Estimates for ideal, clean interfaces

| Compound | Method | Remark | Work of separation per unit area [J/m2] |
|---|---|---|---|
| orthorhombic Pd<sub>7</sub>Se<sub>4</sub> (100) on tetragonal HfH<sub>2</sub> (101) | estimated r2SCAN+rVV10 | - | 2.55 |
| orthorhombic Sn<sub>2</sub>S<sub>3</sub> (001) on NaCl-type NaH (100) | estimated r2SCAN+rVV10 | - | 0.27 |
| NaCl-type NdSb (100) on CsCl-type TbMg (110) | estimated r2SCAN+rVV10 | - | 1.13 |
| sillenite-type Bi<sub>12</sub>GeO<sub>20</sub> (110) on rhombohedral KErTe<sub>2</sub> (10-11) | estimated r2SCAN+rVV10 | - | 0.73 |
| R-3m RbHoSe2(10-14) on Cmm2 V2MoO8(010) | estimated r2SCAN+rVV10 | - | 0.97 |
| orthorhombic WTe<sub>2</sub> (001) on tetragonal SnO<sub>2</sub> (110) | estimated r2SCAN+rVV10 | this method failed a lab check: work of separation | 0.42 |
| tetragonal Ta<sub>4</sub>N<sub>5</sub> (001) on rhombohedral AlF<sub>3</sub> (01-12) | estimated r2SCAN+rVV10 | this method failed a lab check: work of separation | 1.04 |
| orthorhombic GdScO<sub>3</sub> (100) on cubic perovskite RbCaF<sub>3</sub> (110) | estimated r2SCAN+rVV10 | - | 1.35 |